Surrogate-model predictions

hafnon (hafnium silicate), defect pair of a missing Si atom and a Ga atom occupying a Si lattice site ($\mathrm{v_{Si}}$–$\mathrm{Ga_{Si}}$) | ML-DFT-HSE06 (remark: shallow levels aren't counted) | charge-state transition level (2-/5-) under the CBM 3.83 eV
wurtzite gallium nitride, defect pair of a Na atom occupying a Ga lattice site and a Be atom occupying a Ga lattice site ($\mathrm{Na_{Ga}}$–$\mathrm{Be_{Ga}}$) | surrogate DFT-HSE06 (remark: shallow levels aren't counted) | charge-state transition level (-/2-) under the CBM 2.06 eV
zirconium silicate (space group I4$_{1}$/amd), defect pair of a Ta atom occupying a Si lattice site and a Sc atom occupying a Si lattice site ($\mathrm{Ta_{Si}}$–$\mathrm{Sc_{Si}}$) | ML-DFT-HSE06 (remark: shallow levels aren't counted) | charge-state transition level (0/-) under the CBM 0.87 eV
IGZO (space group P2/m), defect pair of a Zr atom occupying a Ga lattice site and a S atom occupying an O lattice site ($\mathrm{Zr_{Ga}}$–$\mathrm{S_{O}}$), an ordered alloy | surrogate DFT-HSE06 (remark: shallow levels aren't counted) | charge-state transition level (3+/+) under the CBM 2.15 eV
zinc-blende cadmium telluride, defect pair of a Na interstitial and a W atom occupying a Cd lattice site ($\mathrm{Na_{i}}$–$\mathrm{W_{Cd}}$) | ML-DFT-HSE06 (remark: shallow levels aren't counted) | charge-state transition level (3+/2+) under the CBM 1.2 eV
CuAu-I ordered InGaAs$_{2}$, defect pair of a Zr atom occupying a Ga lattice site and a Nb atom occupying an In lattice site ($\mathrm{Zr_{Ga}}$–$\mathrm{Nb_{In}}$), an ordered alloy | ML-estimated DFT-HSE06 (remark: shallow levels aren't counted) | charge-state transition level (3+/+) under the CBM 0.61 eV
beta-gallium oxide, gallium divacancy ($\mathrm{v_{Ga}}$–$\mathrm{v_{Ga}}$) | estimated DFT-HSE06 (remark: shallow levels aren't counted) | charge-state transition level (3-/4-) under the CBM 1.68 eV
wurtzite aluminum nitride (space group P6$_{3}$mc), defect pair of a K interstitial and a Ni atom occupying an Al lattice site ($\mathrm{K_{i}}$–$\mathrm{Ni_{Al}}$) | ML-DFT-HSE06 (remark: shallow levels aren't counted) | charge-state transition level (0/-) under the CBM 1.33 eV
monoclinic zirconia (space group P2$_{1}$/c), defect pair of a vanadium interstitial and a Ge atom occupying a Zr lattice site | ML-DFT-HSE06 (remark: shallow levels aren't counted) | charge-state transition level (+/0) under the CBM 1.81 eV
wurtzite beryllium oxide, defect pair of a C interstitial and a missing O atom ($\mathrm{C_{i}}$–$\mathrm{v_{O}}$) | estimated DFT-HSE06 (remark: shallow levels aren't counted) | charge-state transition level (-/2-) under the CBM 2.37 eV
o-hafnium oxide (space group Pca2$_{1}$), defect pair of a W atom occupying a Hf lattice site and a Ta atom occupying a Hf lattice site ($\mathrm{W_{Hf}}$–$\mathrm{Ta_{Hf}}$) | ML-predicted DFT-HSE06 (remark: shallow levels aren't counted) | charge-state transition level (4-/5-) under the CBM 0.46 eV
sapphire (alumina), defect pair of a Fe interstitial and a Mg atom occupying an Al lattice site ($\mathrm{Fe_{i}}$–$\mathrm{Mg_{Al}}$) | ML-predicted DFT-HSE06 (remark: shallow levels aren't counted) | charge-state transition level (2+/+) under the CBM 6.05 eV